TlLaTeS in R-3m, at 300 K by ML-r2SCAN+rVV10 => median relaxation time τ of the heat carriers 10.8 ps
BaZnCr2S8 in P2_1, monoclinic by ML-r²SCAN => maximum longitudinal phonon frequency at the Gamma point 515 cm^-1
Y2Ga in Cmm2, orthorhombic by ML-r²SCAN => ε″ (interband, 1.5 eV) 21.1
GaInP2 in P-4m2, neutral Ga vacancy, Ga-rich by ML-r²SCAN => formation energy without structural relaxation 4.80 eV
InGaNi2Se5 in Cmm2, orthorhombic by ML-r2SCAN+rVV10 shifted to the HSE06 gap => static index of refraction (electronic only) 3.04
(100) BeAs2 surface in C2/c, monoclinic by ML-r²SCAN => predicted electronic band gap of the surface 0.55 eV
BeSiAsP in Cc, monoclinic, Al(Si) defect by ML-r2SCAN, against HSE06's band edges => depth of the defect's deepest level from the nearer band edge 0.162 eV
Ca9Y3Au20 in C2/m, monoclinic by ML-r²SCAN => ε″ (interband, 1.25 eV) 22.9